Output of a DFT surrogate for possibly hypothetical materials

Crystal, Space group, Method, Estimated excess of the optical onset over the energy gap [eV]
triclinic C2H14Mg2N2O10P2, P1, ML-r2SCAN+U+rVV10 shifted to the HSE06 gap, 0.623